Surrogate-model predictions

{"formula": "monoclinic HfO2", "case": "Se occupying one O site directly beside Sr substituting for Hf", "xc": "surrogate HSE06", "binding energy (positive if they attract) (between neutral defects) [eV]": 2.97}